Machine-learning estimates, not calculations

- ZrSiO4 in I41/amd, Ag migration by the interstitial mechanism, zircon-type, charge +2: ML-HSE06 hybrid DFT migration barrier 0.28 eV
- zinc blende ZnS in F-43m, no. 216, diffusion of the Ti$_{\mathrm{Zn}}$-Va$_{\mathrm{Zn}}$ complex, q = -2: surrogate r2SCAN meta-GGA migration barrier 1.51 eV
- TiN in Fm-3m, Se migration by the vacancy mechanism, rock-salt, on Ti's site, paired with a vacancy of Ti: ML-estimated r2SCAN meta-GGA migration barrier 3.95 eV
- garnet Y$_3$Al$_5$O$_{12}$ in Ia-3d, no. 230, interstitial Be diffusion, q = +2: ML-predicted HSE06 hybrid DFT migration barrier 0.78 eV
- zinc blende InP in F-43m, no. 216, interstitial C diffusion, q = -2: ML-HSE06 hybrid DFT migration barrier 1.47 eV
- zinc blende ZnTe in F-43m, no. 216, interstitial As diffusion, q = +3: ML-predicted r2SCAN meta-GGA migration barrier 1.17 eV
- tetragonal ZrO$_2$ in P4$_2$/nmc, no. 137, interstitial Ru diffusion, q = +1: surrogate r2SCAN meta-GGA migration barrier 2.23 eV
- 3C-SiC in F-43m, no. 216, diffusion of the As$_{\mathrm{Si}}$-Va$_{\mathrm{Si}}$ complex, q = -2: estimated r2SCAN meta-GGA migration barrier 3.34 eV